Al₀.₁₂₅Ga₀.₈₇₅P₀.₅Sb₀.₅–Si₀.₇₈₁₂₅Ge₀.₁₂₅Sn₀.₀₉₃₇₅ heterointerface, (001) orientation, at the in-plane lattice constant of Ge₀.₉₀₆₂₅Sn₀.₀₉₃₇₅ by ML-HSE06 + spin-orbit coupling (remark: this method failed a lab check) => band offset CBM(Si₀.₇₈₁₂₅Ge₀.₁₂₅Sn₀.₀₉₃₇₅) − CBM(Al₀.₁₂₅Ga₀.₈₇₅P₀.₅Sb₀.₅) -0.72 eV
MgSn₄ (space group P6̄m2) by ML-r²SCAN => ΔE_f 0.09 eV per atom
Al₀.₃₇₅Ga₀.₆₂₅Sb–In₀.₆₂₅Ga₀.₃₇₅As₀.₅Sb₀.₅ heterointerface, (001) orientation, at the in-plane lattice constant of InP by ML-HSE06 + spin-orbit coupling (remark: this method failed a lab check) => band offset VBM(Al₀.₃₇₅Ga₀.₆₂₅Sb) − VBM(In₀.₆₂₅Ga₀.₃₇₅As₀.₅Sb₀.₅) 0.11 eV
Zr2Pd on AlGaN2(10-10) by ML-r²SCAN with HSE06 band edges (remark: this method failed a lab check) => barrier height Φ_Bn 1.48 eV
NbO₂(100)/Ga₇Te₁₀(011̄2) stack by ML-r²SCAN+rVV10 (remark: this method failed a lab check) => work of separation (WoS) 0.66 J/m^2
glassy FeCoB (atomic ratio Fe:Co:B = 41:19:40) by ML-r²SCAN (remark: a learned potential made the glass) => formation energy relative to the pure elements -0.04 eV per atom
glassy Sr–Ti–Al–Si–O (12.1 at.% Sr, 10.5 at.% Ti, 9.7 at.% Al, 6.6 at.% Si and 61 at.% O) by an ML model of a learned potential => ρ 3.62 g/cm³
Mg₃Ga₆Al₄Ge₃P₁₆ (space group P4̄3n) by ML-HSE06 => predicted band gap 2.25 eV
CaPtAl₆ (space group P4/mmm), point defect V_Ca⁰, Ca-rich growth conditions by ML-r²SCAN => formation enthalpy 2.93 eV
RhAs2 (space group P21/c), Se on As's site, in the growth that favours it most by ML-r²SCAN with HSE06 band edges (remark: further charges may be stable) => formation energy (E_F = E_g/2) 0.27 eV
Hf₂Si(101)/Nb₅B₆(010) stack by ML-r²SCAN+rVV10 (remark: this method failed a lab check) => work of separation (WoS) 4.51 J/m^2
CoSi₂(110)/single-layer SnS by ML-r²SCAN+rVV10 => unrelaxed interfacial cleavage energy 1.46 J/m^2